# Neural-network predictions for known or invented materials

ML-r2SCAN+rVV10 with HSE06 band edges gives Pd (001) bonded to HfO2 (110) (polar orthorhombic hafnia structure) an electron barrier of 3.43 eV. ML-r2SCAN+rVV10 with HSE06 band edges gives Co (0001) bonded to SrF2 (110) (fluorite structure) an electron barrier of 3.85 eV. ML-r2SCAN+rVV10 with HSE06 band edges predicts that Fe (110) bonded to C (110) (diamond structure) has an electron barrier of 4.03 eV. ML-r2SCAN+rVV10 with HSE06 band edges predicts that NiAl (110) bonded to Ti-terminated PbTiO3 (100) (tetragonal perovskite structure) has an electron barrier of 0.55 eV. ML-r2SCAN+rVV10 with HSE06 band edges gives RuAl(110) on Nb2O5(111) (B-type pentoxide structure) an electron barrier of 0.55 eV. ML-r2SCAN+rVV10 with HSE06 band edges gives Al (111) bonded to PbF2 (111) (fluorite structure) an electron barrier of 1.66 eV. ML-r2SCAN+rVV10 with HSE06 band edges gives Nb (110) bonded to In2O3 (0001) (corundum structure) an electron barrier of -0.74 eV. ML-r2SCAN+rVV10 with HSE06 band edges predicts that NiAl (110) bonded to Si2N2O (110) (sinoite structure) has an electron barrier of 4.05 eV. ML-r2SCAN+rVV10 with HSE06 band edges gives Mo (110) bonded to SiC (10−10) (4H structure) an electron barrier of 1.56 eV. ML-r2SCAN+rVV10 with HSE06 band edges gives CuZn (110) bonded to NaTaO3 (010) (orthorhombic perovskite structure) an electron barrier of 0.57 eV. ML-r2SCAN+rVV10 with HSE06 band edges gives Au (111) bonded to SrMoO4 (112) (scheelite structure) an electron barrier of 1.89 eV. ML-r2SCAN+rVV10 with HSE06 band edges predicts that Fe(110) on AlPO4(10−12) (berlinite structure) has an electron barrier of 2.87 eV. ML-r2SCAN+rVV10 with HSE06 band edges gives Ag (001) bonded to Ti-terminated CaTiO3 (010) (orthorhombic perovskite structure) an electron barrier of 0.34 eV. ML-r2SCAN+rVV10 with HSE06 band edges gives Sc (0001) bonded to LaInO3 (001) (orthorhombic perovskite structure) an electron barrier of 0.63 eV. ML-r2SCAN+rVV10 with HSE06 band edges gives Sn(100) on LiF(110) (rock salt structure) an electron barrier of 6.11 eV. ML-r2SCAN+rVV10 with HSE06 band edges gives Pb (001) bonded to Sr-terminated SrZrO3 (101) (orthorhombic perovskite structure) an electron barrier of 2.13 eV.